# Neural-network predictions (not calculations)

With ML-r2SCAN with hybrid band edges, we obtain for amorphous Al0.5Ho0.5O1.09N0.27 on 4H-SiC (remark: a learned potential made the glass; this method failed a lab check; 4f levels left out) a conduction band offset (CBO, Al0.5Ho0.5O1.09N0.27 minus 4H-SiC) of 0.41 eV.
With ML-r2SCAN with hybrid band edges, we obtain for the a-Ta0.8Si0.2O2.4/Ge interface (remark: a learned potential made the glass; this method failed a lab check) a conduction band offset (CBO, Ta0.8Si0.2O2.4 minus Ge) of 1.74 eV.
With ML-r2SCAN with hybrid band edges, we obtain for amorphous Sr0.6Zr0.4O1.02N0.25 on 4H-SiC (remark: a learned potential made the glass; this method failed a lab check) a conduction band offset (CBO, Sr0.6Zr0.4O1.02N0.25 minus 4H-SiC) of -0.08 eV.
With ML-r2SCAN with hybrid band edges, we obtain for the a-B0.7Hf0.3O1.65/GaN interface (remark: a learned potential made the glass; this method failed a lab check) a conduction band offset (CBO, B0.7Hf0.3O1.65 minus GaN) of 3.44 eV.
With ML-r2SCAN with hybrid band edges, we obtain for amorphous Sr2La2O5 on GaN (remark: a learned potential made the glass; this method failed a lab check) a conduction band offset (CBO, Sr2La2O5 minus GaN) of 1.36 eV.
Calculations on the a-Si0.7Y0.3O1.35N0.34/4H-SiC interface with ML-r2SCAN with hybrid band edges (remark: a learned potential made the glass; this method failed a lab check) yield a conduction band offset (CBO, Si0.7Y0.3O1.35N0.34 minus 4H-SiC) of 1.86 eV.
With ML-r2SCAN with hybrid band edges, we obtain for the a-Zr0.7Si0.3O1.71N0.19/ML MoTe2 interface (remark: a learned potential made the glass; this method failed a lab check) a conduction band offset (CBO, Zr0.7Si0.3O1.71N0.19 minus MoTe2) of 1.28 eV.
Calculations on the a-Al0.8Hf0.2O1.6/Si interface with ML-r2SCAN with hybrid band edges (remark: a learned potential made the glass; this method failed a lab check) yield a conduction band offset (CBO, Al0.8Hf0.2O1.6 minus Si) of 1.62 eV.
Calculations on the a-Ge0.9N0.1O1.95/4H-SiC interface with ML-r2SCAN with hybrid band edges (remark: a learned potential made the glass; this method failed a lab check) yield a conduction band offset (CBO, Ge0.9N0.1O1.95 minus 4H-SiC) of 0.11 eV.
With ML-r2SCAN with hybrid band edges, we obtain for the a-Bi0.8Ba0.2S1.4/ML WSe2 interface (remark: a learned potential made the glass; this method failed a lab check) a conduction band offset (CBO, Bi0.8Ba0.2S1.4 minus WSe2) of 0.33 eV.
Calculations on amorphous Sc1O1.09N0.27 on InP with ML-r2SCAN with hybrid band edges (remark: a learned potential made the glass; this method failed a lab check) yield a conduction band offset (CBO, Sc1O1.09N0.27 minus InP) of 2.15 eV.
Calculations on the a-Zr0.8Hf0.2O1.22N0.52/AlGaAs2 interface with ML-r2SCAN with hybrid band edges (remark: a learned potential made the glass; this method failed a lab check) yield a conduction band offset (CBO, Zr0.8Hf0.2O1.22N0.52 minus AlGaAs2) of 0.33 eV.